Estimates, from a fitted model

# ML-estimated formation enthalpy [eV/atom]
SnI = -0.37
CsFeO2 = -1.79
CeBr4 = -1.88
Cs3Er3HgF14 = -3.57
BeAs2 = -0.25
Er2Pd2S7 = -1.22
AuSi2 = -0.03
Ga21Pt8 = -0.50
FeTe6S13 = -0.07
CsCl0.6Br0.4O3 = -0.86
CeAgF4 = -3.36
NiCo2 = -0.03
AlOF = -3.73
Cu3BiSe4 = -0.23
Ca3Zn22 = -0.22
YCd2Se4O11Br = -1.50